Values estimated by a neural network for real and hypothetical materials

SnV4BC2 (space group P-6m2) | ML-r2SCAN | volume-specific absorption cross-section σ_abs/V of a small sphere in H₂O (400–700 nm): 13 μm²/μm³
AuCo4Ca2As3 (space group P-4m2) | ML-r2SCAN | unscreened free-electron (Drude) plasma energy: 2.6 eV
BaYCuS3 (space group P1), at 300 K | ML-r2SCAN+rVV10 | τ_median of heat-conducting phonons: 11 ps
Re8As (space group I4/mmm) | ML-r2SCAN | interband contribution to ε2 at 1 eV: 45